Machine-learning estimates, not calculations

When MgAu (100)/ZrSi$_{2}$ (021) is calculated with ML-estimated r²SCAN+rVV10, the W$_{sep}$ is 2.16 J m-2.

When Hf$_{2}$Si (001)/Rh$_{2}$P (111) is calculated with ML-estimated r²SCAN+rVV10, the W$_{sep}$ is 4.27 J m-2.

We ran ML-estimated r²SCAN+rVV10 on CsAu (100)/ZnTe (110) and found that its W$_{sep}$ is 0.64 J m-2.

When La$_{2}$Hf$_{2}$O$_{7}$ (110)/Rb$_{3}$AuO (110) is calculated with ML-estimated r²SCAN+rVV10, the W$_{sep}$ is 0.9 J m-2.

We ran ML-estimated r²SCAN+rVV10 on Cmcm CaAg(010) on Pmn21 AgCu2PS4(010) (remark: this method failed a lab check: work of separation) and found that its W$_{sep}$ is 1.73 J m-2.

When HfSi (110)/rhombohedral Al$_{2}$O$_{3}$ (11-23) is calculated with ML-estimated r²SCAN+rVV10 (remark: this method failed a lab check: work of separation), the W$_{sep}$ is 1.6 J m-2.

When Zr$_{3}$Al$_{3}$C$_{5}$ (0001)/YGe (010) is calculated with ML-estimated r²SCAN+rVV10, the W$_{sep}$ is 2.29 J m-2.

We ran ML-estimated r²SCAN+rVV10 on Si$_{2}$CN$_{4}$ (100)/LiAlGe (110) and found that its W$_{sep}$ is 1.27 J m-2.

When Cu (111)/CeO$_{2}$ (110) is calculated with ML-estimated r²SCAN+rVV10 (remark: this method failed a lab check: work of separation), the W$_{sep}$ is 1.11 J m-2.

We ran ML-estimated r²SCAN+rVV10 on hexagonal MoTe$_{2}$ (0001)/PdF$_{4}$ (100) and found that its W$_{sep}$ is 1.05 J m-2.

We ran ML-estimated r²SCAN+rVV10 on BaMg$_{2}$Bi$_{2}$ (0001)/SrCaSi (001) and found that its W$_{sep}$ is 1.33 J m-2.

When Tl2PtCl6 (111) [Fm-3m]/La2O3 (0001) [P-3m1] is calculated with ML-estimated r²SCAN+rVV10, the W$_{sep}$ is 0.68 J m-2.